Ba(110) on BN(0001) (layered boron nitride structure) / ML-r2SCAN+rVV10 (remark: this method failed a lab check) / contact angle: 95 degrees
BaO-ended BaZrO3(001) with a RuAl(110) overlayer / ML-r2SCAN+rVV10 (remark: this method failed a lab check) / contact angle: 132 degrees